Estimates, from a fitted model

# ML-estimated direct gap [eV]; ML-estimated highest optical phonon frequency [wavenumbers]; ML-estimated heat of formation [eV/atom]
VAgS3, 0.65, 420, -0.64
NiH3C5, 2.43, 3300, 0.18
Ge0.33Sn0.67S, 1.37, 310, -0.49
Rb2CoC2, 1.90, 1700, 0.05
SrMg7Sn4, 0.98, 240, -0.35
P4/mmm CaMg4Ge3, 0.78, 280, -0.43
V0.25Ge0.75H0.46O2, 2.98, 1900, -1.87
Ti2Sb2O7, 3.35, 850, -2.44
trigonal AgScS2 (P3m1), 2.68, 350, -1.43
SiLa6Te10, 1.19, 240, -1.60
CuEuTe2O8, 2.16, 810, -1.63
BiH12C6Se2I3, 2.61, 3000, -0.01
LaPdRuO6, 1.37, 690, -1.67
GaMg4S8, 3.47, 440, -1.24
orthorhombic Cd3C2N4Br2 (Pca2_1), 4.09, 1900, -0.18
Zn2Si, 1.83, 260, -0.06
GeS0.6Se0.4, 1.41, 300, -0.33
BiS0.49Se0.51Cl, 1.91, 290, -0.70
K5AlO4, 4.17, 620, -2.01
CuTlTe, 0.62, 160, -0.21
Ge0.91Sn0.09, 0.54, 290, 0.00
PbAl6Te10, 1.79, 390, -0.61
YGdO3, 5.93, 620, -3.86
K3Nb8N21, 2.14, 1000, -0.62